Rough figures, taken from calculations and perturbed at random.

For RuAl (110) on LaAlO3 (11−20), we find the approximate r2SCAN+rVV10 with HSE06 band edges Ec − EF at the interface to be about 1.12 eV.
The approximate HSE06 prediction for the energy of segregation to the interface from within GaAs of Na (interstitial) at the boundary between the GaAs layer and the underlying Ge(110) (1.46×10¹⁴ per cm²) is -0.2 eV.
For the Va_Ga–Mn_Ga pair in wurtzite GaN, the pair binding energy (p-type limit, EF = Ev, isolated defects minus complex) at the approximate HSE06 level of theory is about 0.32 eV.
Question: For the Si_Al–Mg_Al pair in θ-Al2O3 (No. 12), what is the pair binding energy (neutral defects, isolated defects minus complex) in approximate HSE06? Answer: 6.4 eV.
